formula	symmetry	system	method	remark	result
CNd₇O₁₀	P1̄	-	ML-DFT (r2SCAN)	-	energy of formation -3.3 eV per atom
amorphous Si83Ni10B7 oxynitride with 70% N	-	-	ML-r²SCAN+rVV10	a learned potential made the glass	density 3.0 g/cm³
K₂LiO₉Sb₃	C2/c	-	ML-DFT (r2SCAN)	-	static permittivity 10
CrF₅Tl₂	Immm	-	ML-hybrid DFT (HSE06)	-	electronic permittivity 3.0
(111)-oriented As₅H₃S₁₄W₄ surface	P4₃32	-	ML-r²SCAN+rVV10	-	ionization potential 5.3 eV
β-Lu₂O₃/β-(AlₓIn₁₋ₓ)₂O₃ (x = 0.75) heterojunction, coherently strained to (001)-oriented β-Al₀.₇₅Ga₁.₂₅O₃	-	-	an ML model of a dielectric-dependent hybrid with spin–orbit coupling	this method failed a lab check	electron barrier from the first layer into the second -0.9 eV
Sm₂Tl	Pmmn	-	ML-DFT (r2SCAN)	4f levels left out	predicted band gap 0.0 eV
O₄₈PbSr₇W₁₆	C2/m	temp. 300 K	ML-r²SCAN+U	-	isotopically pure lattice thermal conductivity 2.6 W/(m K)
Hg4TePb3S9	C2/c	-	ML-DFT (r2SCAN)	-	electronic permittivity by r2SCAN 9
Pnma Ca2Sn(100) on P-3m1 Pr2O3(0001), fit 3	-	-	ML-r²SCAN+rVV10 with HSE06 band edges	4f levels left out	valence offset (film less substrate) 4.2 eV
Cs2P2O5F2	P21	-	ML-DFT (r2SCAN)	without LO-TO splitting	top optical phonon 1280 cm⁻¹
amorphous S-Te-Ge (30 at.% Te and 23 at.% Ge, balance S)	-	-	ML-r²SCAN+rVV10	a learned potential made the glass	density 3.8 g/cm³
Se₄Si₄Ta₅	P3̄m1	-	ML-DFT (PBEsol)	-	energy of formation -0.6 eV per atom
Ir	Fm-3m	dilute Ga solute	ML-DFT (r2SCAN)	-	heat of solution from its element -0.5 eV
largely disordered Cd gate on a-HfSiO₄, interfacial oxygen 2 nm⁻²	-	-	ML-DFT (r2SCAN)	a learned potential made the glass	unrelaxed work of separation 1.5 J/m²
Sc₃Ti gate on a-HfO₂	-	-	ML-DFT (r2SCAN)	a learned potential made the glass	unrelaxed work of separation 4.3 J/m²
HfO₆Pa₂Po	C2/m	-	ML-hybrid DFT (HSE06)	without LO-TO splitting	top optical phonon 676 cm⁻¹
monolayer PtTe2 on CoSi2(110)	-	-	ML-r²SCAN+rVV10 with HSE06 band edges	this method failed a lab check	electron barrier 0.9 eV
amorphous Co51B35P14	-	-	ML-DFT (r2SCAN)	a learned potential made the glass	formation energy -0.1 eV/atom
PdRhGaAl	P21	(100) surface	ML-DFT (r2SCAN)	-	work function 4.6 eV
NHS2O4F2	P21	-	ML-hybrid DFT (HSE06)	-	predicted band gap 8.2 eV
CaIn₄LaPd₂	Amm2	-	ML-DFT (r2SCAN)	-	energy of formation -0.7 eV per atom
AgAuO₂	P2₁/c	N dopant on an O site (NO)	ML-hybrid DFT (HSE06)	further charges may be stable	transition level above valence band (0/-1) 1.3 eV
Ni₂O₆W	C2/c	-	ML-r²SCAN+U	-	shear modulus 47 GPa